{"formula": "In0.125Al0.5Ga0.375N/In0.125Al0.375Ga0.5N (substrate: Al0.54Ga0.46N(10−10))", "xc": "ML-HSE06+SOC", "remark": "this method failed a lab check", "hole barrier from the first layer into the second [eV]": -0.11}
{"formula": "LuFeGe", "sg": "Pnma", "xc": "ML-DFT (PBEsol)", "bulk modulus [GPa]": 122}
{"formula": "Ra3Sc2O6", "sg": "I4/mmm", "case": "(103) surface, from the bulk band edges", "xc": "ML-hybrid DFT (HSE06)", "ionization potential [eV]": 3.82}
{"formula": "non-crystalline WTaOx (W:Ta = 85:15)", "xc": "ML-r2SCAN+rVV10", "remark": "a learned potential made the glass", "formation energy [eV/atom]": -2.31}
{"formula": "CsTlCrO4", "sg": "P2_1/c", "xc": "ML-DFT (r2SCAN)", "bulk modulus [GPa]": 23.5}
{"formula": "Sr4Cr4Si6Pd", "sg": "Pmm2", "xc": "ML-DFT (r2SCAN)", "estimated band gap [eV]": 0.00}
{"formula": "Si2N2O (010) (sinoite type) with a Ga (010) overlayer", "xc": "ML-r2SCAN+rVV10", "remark": "this method failed a lab check", "work of separation [J/m²]": 1.66}
{"formula": "Cu3Au (111)/monolayer ZrNCl", "xc": "ML-r2SCAN+rVV10", "unrelaxed work of separation [J/m²]": 0.35}
{"formula": "Zn7In", "sg": "I4/mmm", "xc": "ML-DFT (r2SCAN)", "plasma frequency [eV]": 9.63}
{"formula": "Sc8Mo2Ir8Au", "sg": "R3", "xc": "ML-DFT (r2SCAN)", "plasma frequency [eV]": 2.68}
{"formula": "GaSb", "sg": "F-43m", "case": "Sb vacancy", "xc": "ML-DD-RSH-CAM", "remark": "further charges may be stable", "transition level above valence band (0/-1) [eV]": 0.46}
{"formula": "LaPS", "sg": "Pnma", "case": "As on S's site", "xc": "ML-hybrid DFT (HSE06)", "remark": "further charges may be stable", "transition level above valence band (+1/0) [eV]": 0.22}
{"formula": "amorphous Nb0.7Nd0.3O2.2/4H-SiC heterojunction", "xc": "ML-r2SCAN with hybrid band edges", "remark": "a learned potential made the glass; this method failed a lab check; 4f levels left out", "electron barrier [eV]": -0.19}
{"formula": "Be2GeON2", "sg": "P63mc", "xc": "ML-r2SCANh", "static dielectric constant": 8.5}
{"formula": "In0.8125Ga0.1875As/AlSb (substrate: In0.125Al0.875Sb(001))", "xc": "ML-HSE06+SOC", "remark": "this method failed a lab check", "electron barrier from the first layer into the second [eV]": 1.46}
{"formula": "In6Ag4H3Ru3", "sg": "Fm-3m", "case": "(210) surface plane", "xc": "ML-DFT (r2SCAN)", "work function [eV]": 4.30}